Machine-learning estimates, not calculations

AgMg(110) on TaN(10−11) (ε-TaN type) by ML-r²SCAN+rVV10 (remark: this method has passed no lab check, and failed one on pairs that react) -> work of separation W_sep 2.21 J/m2
P4/mbm Mo3B2(110) on P63mc BeO(11-20) by ML-r²SCAN+rVV10 (remark: this method failed a lab check: work of separation) -> work of separation W_sep 1.47 J/m2
rhombohedral Ti2O3(0001) on top of hexagonal Li3As(10-10) by ML-r²SCAN+rVV10 (remark: this method failed a lab check: work of separation) -> work of separation W_sep 1.41 J/m2
C2/c Cu6Sn5(001) on Pm-3m CsBr(110) by ML-r²SCAN+rVV10 (remark: this method failed a lab check: work of separation) -> work of separation W_sep 0.5 J/m2
orthorhombic ZnSiN2(120) on top of monoclinic BiVO4(110) by ML-r²SCAN+rVV10 -> work of separation W_sep 1.59 J/m2
CaF2-type NiSi2(110) on top of rhombohedral As(0001) by ML-r²SCAN+rVV10 -> work of separation W_sep 0.54 J/m2
Fd-3m YIr2(100) on P63/mmc Re(10-10) by ML-r²SCAN+rVV10 -> work of separation W_sep 4.31 J/m2
rhombohedral KSmS2(10-14) on top of cubic CuI(110) by ML-r²SCAN+rVV10 -> work of separation W_sep 0.58 J/m2
Fdd2 Y3Ge5(001) on I41/a BaWO4(001) by ML-r²SCAN+rVV10 (remark: this method failed a lab check: work of separation) -> work of separation W_sep 0.74 J/m2
orthorhombic Ag3PS4(100) on top of trigonal MgI2(0001) by ML-r²SCAN+rVV10 -> work of separation W_sep 0.2 J/m2
Sn(100) on B-type pentoxide-structured Nb2O5(110) by ML-r²SCAN+rVV10 (remark: this method failed a lab check: a work of adhesion's change between two substrates) -> work of separation W_sep 0.59 J/m2
hexagonal Ru(0001) on top of cubic InP(111)A by ML-r²SCAN+rVV10 (remark: this method failed a lab check: work of separation) -> work of separation W_sep 3.46 J/m2
I-42d CdGeAs2(100) on Fm-3m NaBr(100) by ML-r²SCAN+rVV10 -> work of separation W_sep 0.32 J/m2
tetragonal Nb5Te4(110) on top of hexagonal TiB2(0001) by ML-r²SCAN+rVV10 -> work of separation W_sep 2.78 J/m2
Pa-3 SrN2O6(110) on Fddd Sc2Se3(001) by ML-r²SCAN+rVV10 -> work of separation W_sep 0.62 J/m2
body-centered tetragonal Pa(110) on top of tetragonal MnIr(112) by ML-r²SCAN+rVV10 -> work of separation W_sep 4.58 J/m2
hexagonal Tc(10-10) on top of C54 RuAl2(111) by ML-r²SCAN+rVV10 (remark: this method failed a lab check: work of separation) -> work of separation W_sep 3.96 J/m2
Pm-3m NiAl(110) on Fd-3m ZnAl2O4(110) by ML-r²SCAN+rVV10 (remark: this method failed a lab check: work of separation) -> work of separation W_sep 1.5 J/m2
I41/amd YSi2(001) on P-3m1 MgO2H2(0001) by ML-r²SCAN+rVV10 (remark: this method failed a lab check: work of separation) -> work of separation W_sep 0.46 J/m2
orthorhombic SrSn(111) on top of monoclinic MoTe2(001) by ML-r²SCAN+rVV10 -> work of separation W_sep 0.8 J/m2
P42/mnm IrO2(110) on Pm-3m KMgF3(100) by ML-r²SCAN+rVV10 (remark: this method failed a lab check: work of separation) -> work of separation W_sep 1.25 J/m2
orthorhombic AuSn4(010) on top of cubic CaS(100) by ML-r²SCAN+rVV10 (remark: this method failed a lab check: work of separation) -> work of separation W_sep 0.59 J/m2
B32 LiGa(100) on top of tetragonal Mo3B2(100) by ML-r²SCAN+rVV10 -> work of separation W_sep 3.39 J/m2
P4/mmm MnPt(110) on Pnma MoGe2(001) by ML-r²SCAN+rVV10 -> work of separation W_sep 3.23 J/m2
orthorhombic Pd7Se4(010) on top of chalcopyrite CaGeN2(100) by ML-r²SCAN+rVV10 (remark: this method failed a lab check: work of separation) -> work of separation W_sep 1.87 J/m2
body-centered cubic V(100) on top of orthorhombic SrSn(111) by ML-r²SCAN+rVV10 -> work of separation W_sep 2.04 J/m2
hexagonal NiAs(10-10) on top of FeB-type ZrGe(001) by ML-r²SCAN+rVV10 -> work of separation W_sep 1.59 J/m2
cubic ScAl3(100) on top of B1 MgO(100) by ML-r²SCAN+rVV10 (remark: this method failed a lab check: work of separation) -> work of separation W_sep 1.03 J/m2
Fd-3m YNi2(100) on P42/mnm IrO2(110) by ML-r²SCAN+rVV10 -> work of separation W_sep 3.98 J/m2
orthorhombic Sr3Sn2O7(100) on top of tetragonal Cu2CdSnS4(001) by ML-r²SCAN+rVV10 -> work of separation W_sep 0.75 J/m2
Im-3m Na(110) on Cmcm NbB(111) by ML-r²SCAN+rVV10 -> work of separation W_sep 1.35 J/m2
CsCl-type HoRh(111) on top of orthorhombic Gd3NbO7(111) by ML-r²SCAN+rVV10 (remark: this method failed a lab check: work of separation) -> work of separation W_sep 2.09 J/m2